About these data: all values are estimated by a machine-learned model of the named method and are neither calculated nor measured. Some random noise has been added.

Checked the ML-r2SCAN dopant segregation energy for As occupying one Si site placed at the Cu (fcc)-on-Si(111) interface (remark: an idealized interface) and got -0.6 eV.
According to ML-r2SCAN, the segregation energy per dopant atom for the Sb_Ge substitutional defect at the W/Ge(110) interface (remark: an idealized interface) equals about -0.5 eV.
This section concerns an extra Cr atom between lattice sites where Sc (hcp) meets Ge(001) (remark: an idealized interface), whose segregation energy (energy change on moving the dopant from inside the semiconductor to its most stable interface site) in ML-r2SCAN is -1.8 eV.
Entry for an extra Nb atom between lattice sites at the boundary between Ge(110) and a film of TaSi2 (remark: an idealized interface): ML-r2SCAN energy of segregation (dopant at the optimal interface site minus dopant in the semiconductor) = -3.1 eV.
The short answer is that the ML-r2SCAN dopant segregation energy (best interface site relative to the semiconductor interior, negative if the interface is preferred) for an interstitial Ti atom at the interface of Ge(001) with an overlayer of Bi (remark: an idealized interface) is about -0.5 eV.
ML-r2SCAN predicts the segregation energy (dopant energy at the best interface site minus that inside the semiconductor) for an extra Cr atom between lattice sites at the junction of Y3Si5 and Ge(111) (remark: an idealized interface) to be -3.5 eV.
The segregation energy (final minus initial energy as the dopant leaves the semiconductor interior for the best interface site) that ML-r2SCAN assigns to one Au atom in an interstitial position at an interface site in the Os (hcp)/Si(111) stack (remark: an idealized interface) is -1.98 eV.
The predicted interfacial segregation energy (energy at the preferred interface site, taking the semiconductor interior as zero) for substitutional In on the Si site where Al meets Si(110) (remark: an idealized interface), using ML-r2SCAN, is -1.1 eV.
If you need the dopant segregation energy (positive if the dopant prefers the semiconductor interior to every interface site) for one Cu atom in an interstitial position at the junction of Mg and Si(111) (remark: an idealized interface), ML-r2SCAN gives about -1.6 eV.
